Properties predicted by machine learning.

ML-r2SCAN+rVV10 with HSE06 band edges run on hexagonal SrIn2P2(0001) grown on hexagonal MoSe2(0001) finished: valence band discontinuity ΔEv (positive if higher in SrIn2P2) = 0.69 eV
ML-r2SCAN meta-GGA run on FeSi6Y2 (F222, no. 22) finished: incompressibility = 111 GPa
ML-r2SCAN, without spin-orbit coupling, over all directions run on C8H6Br2O (P-1, no. 2) finished: effective mass of electrons = 4.7 m0
ML-r2SCAN meta-GGA run on KSc2F7 (Cmmm), (151) surface, from the bulk band edges finished: valence band maximum below the vacuum level = 9.61 eV